Estimated by a model fitted to DFT

Task: estimate the surrogate r²SCAN+rVV10 result for Ni₃Se₂(101̄1) [R32] deposited on TiAl₃(001) [I4/mmm].
Answer: ideal work of separation 2.57 J m-2

Q: What does surrogate r²SCAN+rVV10 give for Pm-3m Pd3Sn(100) on Fm-3m Co2FeAl(111)?
A: The ideal work of separation is 3.46 J m-2.

Q: What does surrogate r²SCAN+rVV10 give for V₂AlC(0001) [P6₃/mmc] deposited on Ge(111) [Fd3̄m] (remark: this method failed a lab check: work of separation)?
A: The ideal work of separation is 3.36 J m-2.

Q: What does surrogate r²SCAN+rVV10 give for LiI(100) [Fm3̄m] deposited on PdSe₂(001) [Pbca]?
A: The ideal work of separation is 0.36 J m-2.

Q: What does surrogate r²SCAN+rVV10 give for W(100) [Pm3̄n] deposited on CuBS₂(101) [I4̄2d] (remark: this method failed a lab check: work of separation)?
A: The ideal work of separation is 3.26 J m-2.

Task: estimate the surrogate r²SCAN+rVV10 result for TiRe(110) [Pm3̄m] deposited on Ta₆S(101̄) [C2/c].
Answer: ideal work of separation 4.57 J m-2

Q: What does surrogate r²SCAN+rVV10 give for ZnSe(100) [F4̄3m] deposited on ZnS(101̄0) [P6₃mc] [4H polytype]?
A: The ideal work of separation is 0.59 J m-2.

Task: estimate the surrogate r²SCAN+rVV10 result for ZrRu(110) [Pm3̄m] deposited on Na₂O(110) [Fm3̄m] (remark: this method failed a lab check: work of separation).
Answer: ideal work of separation 1.87 J m-2

Q: What does surrogate r²SCAN+rVV10 give for LaNi₂(100) [Fd3̄m] deposited on Ge₂Sb₂Te₅(0001) [P3̄m1] (remark: this method failed a lab check: work of separation)?
A: The ideal work of separation is 2.28 J m-2.

Task: estimate the surrogate r²SCAN+rVV10 result for FeSi(100) [P2₁3] deposited on Sr₃As₄(010) [Fdd2].
Answer: ideal work of separation 1.52 J m-2

Q: What does surrogate r²SCAN+rVV10 give for Li₃Sb(100) [Fm3̄m] deposited on Na₄OI₂(001) [I4/mmm]?
A: The ideal work of separation is 0.47 J m-2.

Q: What does surrogate r²SCAN+rVV10 give for ScB₂(101̄1) [P6/mmm] deposited on Sc₂S₃(001) [Fddd] (remark: this method failed a lab check: work of separation)?
A: The ideal work of separation is 1.36 J m-2.